Surrogate-model predictions

ML-r2SCAN+rVV10 predicts that the cubic Rb$_{2}$O(110)/cubic CdS(110) interface has an ideal work of separation (W$_{sep}$) of 0.94 J/m². ML-r2SCAN+rVV10 gives the hexagonal ZrNi$_{3}$(10$\bar{1}$0)/cubic ScAl$_{3}$(111) interface an ideal work of separation (W$_{sep}$) of 3.98 J/m². ML-r2SCAN+rVV10 gives I4/mcm Fe2B(001) on Fm-3m YP(100) an ideal work of separation (W$_{sep}$) of 2.34 J/m². ML-r2SCAN+rVV10 predicts that the hexagonal Hf$_{2}$S(0001)/cubic LiH(100) interface (remark: this method failed a lab check: work of separation) has an ideal work of separation (W$_{sep}$) of 1.27 J/m².